Surrogate-model predictions for real and hypothetical materials (not simulated directly)

crystal & space group & functional & CBM effective mass [m₀] \\
\hline
tetragonal KO$_4$Rb$_2$Re & #82 & ML-r²SCAN & 2.9 \\
orthorhombic LiAB & #61 & ML-r2SCAN+rVV10 & 0.89 \\
LiYS2 & R-3m & ML-r²SCAN & 0.51 \\
orthorhombic NOTe$_2$Y$_3$ & #62 & ML-r2SCAN, without spin-orbit coupling, over all directions & 0.92 \\
Rb₂LiAmBr₆ & No. 225 & ML-r2SCAN+rVV10 & 5.3 \\
orthorhombic AlP$_2$S$_6$Sn & #43 & ML-r²SCAN & 2.8 \\
zircon-type ytterbium orthovanadate & - & ML-r²SCAN & 29 \\
monoclinic CdCl$_8$In$_2$ & #12 & ML-r2SCAN+U+rVV10 & 0.49 \\
monoclinic CdLaO$_6$RuW & #7 & ML-r2SCAN+U & 5.6 \\
P2TeS2 & C2/m & ML-r2SCAN+rVV10 & 0.30 \\
triclinic AgF$_{12}$Fr$_4$Mo$_2$Na & #1 & ML-r2SCAN+U & 0.56 \\
triclinic Cs$_8$F$_{30}$H$_2$Hf$_5$O$_2$ & #2 & ML-r2SCAN+rVV10 & 23.9 \\
monoclinic As$_2$H$_2$Hg$_3$O$_8$ & #15 & ML-r2SCAN+rVV10 & 0.57 \\
rhombohedral Ba$_7$O$_{13}$W & #160 & ML-r²SCAN & 2.37 \\
monoclinic C$_{30}$H$_{37}$AsO$_6$ & #12 & ML-r2SCAN+rVV10 & 9.6 \\
tetragonal Be$_3$Te$_4$Zn & #121 & ML-r2SCAN+rVV10 & 0.39 \\
RbYGeCl6 & Pba2 & ML-r2SCAN+rVV10 & 2.58 \\
monoclinic Cd$_2$S$_9$SeTeW$_4$ & #15 & ML-r2SCAN+rVV10 & 0.73 \\
monoclinic ordered NaMg$_{0.5}$Zn$_{0.5}$F$_3$ & #14 & ML-r²SCAN & 0.56 \\
HgSnTeO6 & P-31c & ML-r²SCAN & 0.216 \\
monoclinic CaO$_8$PbV$_2$ & #9 & ML-r2SCAN+U & 1.55 \\
monoclinic AsBa$_4$F$_2$Sb & #10 & ML-r2SCAN+rVV10 & 0.49 \\
Mg2SnSe4 & Pnma & ML-r2SCAN+rVV10 & 0.49 \\
TlCuO(PO4) & Pna21 & ML-r²SCAN & 1.16 \\